niobium (Nb), single copper impurity atom | ML-r²SCAN | dissolution energy from the elemental solute 0.46 eV
interface between Ca3Ru and SiO2 | ML-r²SCAN (remark: a learned potential made the glass; this method failed a lab check) | gate electrode EWF 2.97 eV